{"compound": "Si0.0625Ge0.9375/Si0.96875Sn0.03125, strained to GaAs (110)", "method": "ML-HSE06+SOC", "remark": "this method failed a lab check", "CBO (Si0.96875Sn0.03125 − Si0.0625Ge0.9375) [eV]": -0.4}
{"compound": "AlAs0.0625Sb0.9375/In0.875Ga0.125As, strained to InAs (110)", "method": "ML-HSE06+SOC", "remark": "this method failed a lab check", "CBO (In0.875Ga0.125As − AlAs0.0625Sb0.9375) [eV]": -1.4}
{"compound": "Hg0.4375Cd0.1875Mg0.375Te/CdTe on Zn0.125Cd0.875Te(001)", "method": "ML-HSE06+SOC", "remark": "this method failed a lab check", "CBO (CdTe − Hg0.4375Cd0.1875Mg0.375Te) [eV]": 0.2}
{"compound": "GaAs/In0.3125Al0.6875As, strained to InP (001)", "method": "ML-HSE06+SOC", "remark": "this method failed a lab check", "CBO (In0.3125Al0.6875As − GaAs) [eV]": 0.6}
{"compound": "Al0.6875Ga0.3125As0.5Sb0.5/GaAs0.3125Sb0.6875, strained to AlAs0.375Sb0.625 (001)", "method": "ML-HSE06+SOC", "remark": "this method failed a lab check", "CBO (GaAs0.3125Sb0.6875 − Al0.6875Ga0.3125As0.5Sb0.5) [eV]": -0.5}
{"compound": "In0.375Ga0.625P0.3125Sb0.6875/In0.5625Al0.4375Sb on InP(001)", "method": "ML-HSE06+SOC", "remark": "this method failed a lab check", "CBO (In0.5625Al0.4375Sb − In0.375Ga0.625P0.3125Sb0.6875) [eV]": 0.2}
{"compound": "Zn0.5Cd0.5Se/In0.125Al0.875As0.625Sb0.375 on InP(001)", "method": "ML-HSE06+SOC", "remark": "this method failed a lab check", "CBO (In0.125Al0.875As0.625Sb0.375 − Zn0.5Cd0.5Se) [eV]": 0.8}
{"compound": "AlAs0.5625Sb0.4375/In0.125Al0.75Ga0.125As0.6875Sb0.3125, strained to InP (001)", "method": "ML-HSE06+SOC", "remark": "this method failed a lab check", "CBO (In0.125Al0.75Ga0.125As0.6875Sb0.3125 − AlAs0.5625Sb0.4375) [eV]": 0.1}
{"compound": "In0.25Ga0.75As0.75Sb0.25/ZnS0.1875Te0.8125, strained to GaSb (001)", "method": "ML-HSE06+SOC", "remark": "this method failed a lab check", "CBO (ZnS0.1875Te0.8125 − In0.25Ga0.75As0.75Sb0.25) [eV]": 1.0}
{"compound": "Al0.125Ga0.875P/Si0.78125Ge0.15625Sn0.0625 on GaAs(001)", "method": "ML-HSE06+SOC", "remark": "this method failed a lab check", "CBO (Si0.78125Ge0.15625Sn0.0625 − Al0.125Ga0.875P) [eV]": -0.3}
{"compound": "Si0.96875Sn0.03125/In0.0625Al0.4375Ga0.5As0.8125P0.1875, strained to Ge (001)", "method": "ML-HSE06+SOC", "remark": "this method failed a lab check", "CBO (In0.0625Al0.4375Ga0.5As0.8125P0.1875 − Si0.96875Sn0.03125) [eV]": 0.8}
{"compound": "Al0.375Ga0.625As0.875P0.125/Al0.4375Ga0.5625As, strained to InP (001)", "method": "ML-HSE06+SOC", "remark": "this method failed a lab check", "CBO (Al0.4375Ga0.5625As − Al0.375Ga0.625As0.875P0.125) [eV]": 0.0}